Surrogate-model predictions

formula  case  functional  energy lowering upon pairing, Ca_Hf(-2) + C_i(+4) → Ca_Hf–C_i(+2) [eV]
monoclinic HfO2  Ca_Hf-C_i complex  ML-estimated HSE06  2.74